Surrogate-model predictions

## film of β-Mo2N(001) on orthorhombic YGe(001)
surrogate r²SCAN+rVV10 results
interface separation energy: 2.28 J/m²

## film of tetragonal Sn(100) on orthorhombic KAuO2(001)
surrogate r²SCAN+rVV10 results
remark: this method failed a lab check: work of separation
interface separation energy: 0.3 J/m²

## film of bcc Mo(100) on orthorhombic V3B4(110)
surrogate r²SCAN+rVV10 results
interface separation energy: 5.38 J/m²

## film of cubic CoAl(110) on orthorhombic Na2S5(110)
surrogate r²SCAN+rVV10 results
remark: this method failed a lab check: work of separation
interface separation energy: 2.02 J/m²

## film of cubic Fe(110) on hexagonal LaSeF(0001)
surrogate r²SCAN+rVV10 results
remark: this method failed a lab check: work of separation
interface separation energy: 0.97 J/m²

## Pm-3m ZrRu(111) on Pnma InSbS3(001)
surrogate r²SCAN+rVV10 results
remark: this method failed a lab check: work of separation
interface separation energy: 2.96 J/m²

## film of orthorhombic Ag3Sn(100) on orthorhombic BaZnOS(110)
surrogate r²SCAN+rVV10 results
remark: this method failed a lab check: work of separation
interface separation energy: 0.92 J/m²

## Im-3m Nb(110) on Fm-3m LiBr(110)
surrogate r²SCAN+rVV10 results
remark: this method failed a lab check: work of separation
interface separation energy: 0.76 J/m²

## film of hexagonal Mg(0001) on orthorhombic Cr3C2(101)
surrogate r²SCAN+rVV10 results
interface separation energy: 2.66 J/m²

## film of hexagonal VP(10-10) on cubic GaSb(100)
surrogate r²SCAN+rVV10 results
remark: this method failed a lab check: work of separation
interface separation energy: 1.6 J/m²

## film of fcc Cu(100) on tetragonal ZnSiAs2(100)
surrogate r²SCAN+rVV10 results
remark: this method failed a lab check: work of separation
interface separation energy: 1.56 J/m²

## film of β-Mn-type Mo3Al2C(110) on cubic antiperovskite Ca3PN(110)
surrogate r²SCAN+rVV10 results
remark: this method failed a lab check: work of separation
interface separation energy: 2.27 J/m²

## film of body-centered tetragonal In(101) on tetragonal Ga2AsP(001) [zincblende (100)]
surrogate r²SCAN+rVV10 results
remark: this method failed a lab check: work of separation
interface separation energy: 1.13 J/m²

## film of cubic TiW(110) [bcc (110)] on tetragonal CdZnTe2(100) [zincblende (110)]
surrogate r²SCAN+rVV10 results
remark: this method failed a lab check: work of separation
interface separation energy: 2.07 J/m²

## film of tetragonal Ni2B(101) on hexagonal Zr5Si3(0001)
surrogate r²SCAN+rVV10 results
interface separation energy: 4.07 J/m²

## Pnma NiGe(101) on Pmc21 AlInN2(010) [wurtzite (10-10)]
surrogate r²SCAN+rVV10 results
remark: this method failed a lab check: work of separation
interface separation energy: 2.08 J/m²

## film of rhombohedral Te4O9(0001) on orthorhombic BaSi2O5(100)
surrogate r²SCAN+rVV10 results
interface separation energy: 0.6 J/m²

## film of cubic HfW2(111) on tetragonal MoSi2(110)
surrogate r²SCAN+rVV10 results
interface separation energy: 4.9 J/m²

## film of cubic NaBr(100) on tetragonal SrHCl(001)
surrogate r²SCAN+rVV10 results
interface separation energy: 0.52 J/m²

## film of fcc Au(111) on tetragonal Ni3P(110)
surrogate r²SCAN+rVV10 results
interface separation energy: 2.16 J/m²

## film of C40 NbGe2(10-11) on C49 ZrSi2(021)
surrogate r²SCAN+rVV10 results
interface separation energy: 2.62 J/m²

## film of tetragonal WO3(001) on β-NaN3(01-12)
surrogate r²SCAN+rVV10 results
interface separation energy: 0.46 J/m²

## film of cubic PbTe(100) on cubic Ag2O(110)
surrogate r²SCAN+rVV10 results
interface separation energy: 1.12 J/m²

## film of cubic Ir3Ge7(100) on tetragonal MoSi2(001)
surrogate r²SCAN+rVV10 results
interface separation energy: 2.33 J/m²